Rough figures, taken from calculations and perturbed at random

HfZrO4, Ge_i [0], ordered ferroelectric / approximate HSE06 / hopping barrier for long-range diffusion (along [0 0 1]): 1.45 eV
InGaZnO4 (P2/m), migration of interstitial sodium, ordered crystalline, charge +1 / approximate HSE06 / energy barrier for diffusion (excluding formation) (along [0 1 0]): 0.51 eV
3C-SiC, S_int, q = 0 / approximate HSE06 (remark: r2SCAN's barrier changed by +0.32 eV from the smaller supercell to the larger, so it may not be converged in the cell's size) / rate-limiting migration barrier (in all three dimensions): 1.58 eV
Y3Al5O12 (Ia-3d), mobile interstitial La, q = +3, garnet / approximate HSE06 (remark: r2SCAN's barrier changed by -0.34 eV from the smaller supercell to the larger, so it may not be converged in the cell's size; In r2SCAN a form with the displaced host atom further from the guest, or the host further rearranged, lies up to 0.4 eV below the lowest compact form) / migration barrier (in all three dimensions): 1.38 eV
C (Fd-3m), diffusing B interstitials in charge state -1, diamond-cubic, unpaired electrons: 2 / approximate r2SCAN / energy barrier for diffusion (excluding formation) (in all three dimensions): 3.89 eV
HfO2 (Pca21), mobile interstitial Ca, q = +2, polar orthorhombic / approximate r2SCAN (remark: r2SCAN's barrier changed by +0.47 eV from the smaller supercell to the larger, so it may not be converged in the cell's size) / long-range migration barrier (along [0 0 1]): 2.06 eV
SnO (P4/nmm), Cl on O moving with a neighbouring V_O, q = +1, tetragonal / approximate HSE06 / migration enthalpy (within the (0 0 1) plane): 1.04 eV
HfSiO4 (I41/amd), interstitial K atom [+1], zircon-type / approximate r2SCAN / migration barrier (along [0 0 1]): 0.01 eV